non-crystalline Se-Ge-Sn (14 at.% Ge and 11 at.% Sn, balance Se)
functional: ML-r2SCAN+rVV10
remark: a learned potential made the glass
density (d): 4.44 g/cm^3

Sc₃Zn₈Ga₄IrRh₂ in Cmcm
functional: ML-r2SCAN
modulus of rigidity: 49 GPa

HfTi₄Bi₄ in Im3̄m
functional: ML-r2SCAN
Drude plasma energy ħΩ_p: 2.48 eV

bilayer La₂Te₅ (space group 15)
functional: ML-r2SCAN+rVV10
remark: this method failed a lab check
work of separation W_sep: 0.365 J m-2

K2ZnF4 in P21
functional: ML-r2SCAN+rVV10
modulus of rigidity: 15.7 GPa

single-layer MoSSe (Se side down)/Al(111)
functional: ML-r2SCAN+rVV10
unrelaxed work of separation W_sep: 0.41 J m-2

AgCd₂LaTe₄ in P2₁/m
functional: ML-r2SCAN+rVV10
orientation-averaged linear expansion coefficient α(300 K): 11.5 ×10⁻⁶ K⁻¹

K(110) coating on MgTiO₃(101̄4)
functional: ML-r2SCAN+rVV10 with HSE06 band edges
φBn: 0.47 eV